crystal, method, remark, W_sep (unrelaxed) [J/m^2]
"largely disordered IrPb–a-Al2O3 interface, interfacial oxygen 4.5 nm⁻²", ML-r²SCAN, a learned potential made the glass, 1.62
crystalline NbAlC2–a-Al2O3 interface, ML-r²SCAN, a learned potential made the glass, 2.40
Ag3Ru–a-HfO2 interface, ML-r²SCAN, a learned potential made the glass, 0.60
crystalline W3TaC4–a-Al2O3 interface, ML-r²SCAN, a learned potential made the glass, 1.25